Values estimated by a neural network for known or invented materials.

Calculations on Ge$_{3}$Mn$_{2}$ [Pbcn, #60] with ML-r²SCAN yield a frequency of the highest phonon mode of 298 cm^-1.
Calculations on HoO$_{6}$SbSr$_{2}$ [P2$_{1}$/c, #14] with ML-r²SCAN yield a frequency of the highest phonon mode of 748 cm^-1.